Approximate values: calculated results with some random noise added.

Evaluating the site energy w.r.t. the main interface site (substituting for Ga, 1st GaN atomic layer) for Mn incorporated on Al or Ga sites at the AlN/GaN(0001) heterojunction interface (2.85×10¹⁴ per cm²) (remark: a nearly equal site gives another shift) with approximate DFT-r2SCAN gives 0.04 eV.
Approximate DFT-r2SCAN energy at the Al site in the second atomic layer of AlN relative to the main interface site for Si incorporated on Al or Ga sites at the AlN/GaN(0001) heterojunction interface (2.85×10¹⁴ per cm²): 0.4 eV.
For reference, the approximate DFT-HSE06 E(N site, bulk GaN) − E(main interface site) for P in place of N at the interface of Al0.25Ga0.75N on GaN(0001) (2.85×10¹⁴ per cm²) is about 0.05 eV.
The short answer is that the approximate DFT-HSE06 E(Ga site, bulk GaN) − E(main interface site) for Cd incorporated on Al or Ga sites at the Al₀.₂₅Ga₀.₇₅N/GaN(0001) heterojunction interface (2.85×10¹⁴ per cm²) is -0.04 eV.
For interstitial Na at the Ge/Si(001) interface (1.69×10¹⁴ per cm²), the ΔE (interface interstitial minus main interface site) expected from approximate DFT-HSE06 is about 0.01 eV.
This section concerns S in place of Ge or Si at the interface of Si0.5Ge0.5 on Si(001) (1.69×10¹⁴ per cm²) (remark: the alloy is an ordered stand-in), whose site energy w.r.t. the main interface site (substitutional, 1st Si atomic layer) in approximate DFT-r2SCAN is about 0.05 eV.
The approximate DFT-r2SCAN value of the site energy w.r.t. the main interface site (substituting for Ga, 1st Al₀.₅Ga₀.₅As atomic layer) for Sc incorporated on Al or Ga sites at the Al₀.₅Ga₀.₅As/GaAs(001) heterojunction interface (1.56×10¹⁴ per cm²) is about -0.01 eV.
Using approximate DFT-r2SCAN, we find that the site energy w.r.t. the main interface site (substitutional, 1st Si atomic layer) for a substitutional As impurity (Ge or Si site) at the Si₀.₇₅Ge₀.₂₅-on-Si(110) interface (1.19×10¹⁴ per cm²) (remark: the alloy is an ordered stand-in) is about -0.02 eV.
Next is Si in place of Ga or In at the interface of In0.5Ga0.5As on InP(001) (1.43×10¹⁴ per cm²) (remark: another sort of site lies lower), where approximate DFT-r2SCAN puts the E(In site, bulk In₀.₅Ga₀.₅As) − E(main interface site) at -0.1 eV.
For In_Ge or In_Si at the Ge/Si(110) interface (1.59×10¹⁴ per cm²), the total energy with the impurity replacing Ge in the interior of Ge minus that with it at the main interface site expected from approximate DFT-r2SCAN is about 0.00 eV.
The approximate DFT-HSE06 number for the E(As site, bulk In₀.₅Al₀.₅As) − E(main interface site) of substitutional Se on the As site at the In₀.₅Al₀.₅As/In₀.₅Ga₀.₅As(001) interface (1.44×10¹⁴ per cm²) is about 0.14 eV.
Entry for Be replacing Al, Ga or In at the interface of In₀.₅Al₀.₅P grown on (001) In₀.₅Ga₀.₅P (1.55×10¹⁴ per cm²): approximate DFT-r2SCAN E(In site, bulk In₀.₅Al₀.₅P) − E(main interface site) = about 0.3 eV.
